Crystal & Symmetry & System & Functional & Remark & Result \\
\hline
monolayer MoS$_{2}$/Pt(110) & - & - & ML-r²SCAN+rVV10 with HSE06 band edges & this method failed a lab check & barrier height Φ$_{Bn}$ 0.89 eV \\
a-BaAlSiO$_{x}$ (Ba:Al:Si = 44:29:27) & - & - & ML-r²SCAN+rVV10 & a learned potential made the glass & energy of formation -3.23 eV/atom \\
zircon gadolinium orthovanadate & - & migration of the Gd vacancy, ion charge: 3, path: the easiest & ML-r²SCAN on a learned potential's paths & - & migration energy 2.43 eV \\
cesium magnesium sulfide Cs$_{2}$Mg$_{3}$S$_{4}$ & Ibam & - & ML-r²SCANh & - & static dielectric constant ε$_{0}$ 7.7 \\
amorphous Si65W19Ga16 oxide & - & - & ML-r²SCAN+rVV10 & a learned potential made the glass & energy of formation -2.62 eV/atom \\
Pt$_{3}$Pd/a-HfO$_{2}$ stack & - & - & ML-DFT-r2SCAN & a learned potential made the glass & unrelaxed interfacial separation energy per unit area 1.47 J m⁻² \\
CdAl$_{2}$SSe$_{3}$ & P1 & - & ML-r²SCAN and r²SCAN+rVV10 & - & electronic dielectric constant 5.33 \\
a-ZnSiO$_{x}$ (Zn:Si = 60:40) & - & - & ML-r²SCAN+rVV10 & a learned potential made the glass & energy of formation -2.26 eV/atom \\
CuPd(110) on CoSi(001) (FeSi structure) & - & - & ML-r²SCAN+rVV10 & this method failed a lab check & ideal work of separation (W$_{sep}$) 3.55 J m⁻² \\
Al9Si2As4P7 & P1 & As migration by the vacancy mechanism, path: the easiest & ML-HSE06 on a learned potential's paths & - & migration energy 2.14 eV \\
SiB3O6 & Pa-3 & - & ML-DFT-r2SCAN & - & predicted band gap 6.02 eV \\
Zn$_{x}$Mg$_{1-x}$S (x = 0.5)/In$_{x}$Al$_{1-x}$P (x = 0.8125) interface, pseudomorphic on GaAs(001) & - & - & ML-HSE06 + spin-orbit coupling & this method failed a lab check & conduction band offset (In$_{0.8125}$Al$_{0.1875}$P relative to Zn$_{0.5}$Mg$_{0.5}$S) -0.31 eV \\
NiAl(110) bonded to SrSnO$_{3}$(001) & - & - & ML-r²SCAN+rVV10 & this method failed a lab check & ideal work of separation (W$_{sep}$) 2.04 J m⁻² \\
strontium oxyorthosilicate & R3m & - & ML-DFT-r2SCAN & - & average linear thermal expansion coefficient at 300 K 9.7 ppm/°C \\
Y3Cu4SiSn6Ir2 & P-3m1 & (01-12) surface & ML-DFT-PBEsol & - & specific surface energy 1.07 J m⁻² \\
thallium gallium oxide TlGaO$_{2}$ & I-42d & temperature: 300 & ML-r²SCAN+rVV10 & - & mean κ$_{lat}$ at 300 K with no phonon–isotope scattering (r2SCAN phonon BTE) 1.13 W/m-K \\
V8GeSi7O32 & I-4 & - & ML-PBE0 & - & predicted band gap 3.54 eV \\
β-(Al$_{x}$Ga$_{1-x}$)$_{2}$O$_{3}$ (x = 0.625)/β-Al$_{x}$In$_{1-x}$GaO$_{3}$ (x = 0.75) interface, pseudomorphic on β-Al$_{0.25}$Ga$_{1.75}$O$_{3}$(−201) & - & - & an ML model of a dielectric-dependent hybrid + spin-orbit coupling & this method failed a lab check & conduction band offset (β-Al$_{0.75}$In$_{0.25}$GaO$_{3}$ relative to β-Al$_{1.25}$Ga$_{0.75}$O$_{3}$) -0.54 eV \\
a-HfAlTiO$_{x}$ (Hf:Al:Ti = 46:42:12) & - & - & ML-r²SCAN+rVV10 & a learned potential made the glass & energy of formation -3.48 eV/atom \\
LiLaMgN2 & P21/m & - & ML-DD-r²SCANH with spin-orbit coupling & - & predicted band gap 2.67 eV \\
PbZrO$_{3}$(001) with a NdSb(100) overlayer & - & - & ML-r²SCAN+rVV10 with HSE06 band edges & this method failed a lab check; 4f levels left out & barrier height Φ$_{Bn}$ 0.36 eV \\
Ni$_{2}$GaIn intermetallic & Fm-3m & (110)-oriented surface & ML-DFT-r2SCAN & - & ΔE_C* (r2SCAN) 2.86 eV \\
crystalline Lu$_{3}$Mg/a-ZrO$_{2}$ stack & - & - & ML-DFT-r2SCAN & a learned potential made the glass & unrelaxed interfacial separation energy per unit area 4.83 J m⁻² \\
Sb$_{2}$Te$_{3}$(0001) with a Pd(111) overlayer & - & - & ML-r²SCAN+rVV10 with HSE06 band edges & this method failed a lab check & barrier height Φ$_{Bn}$ -0.01 eV \\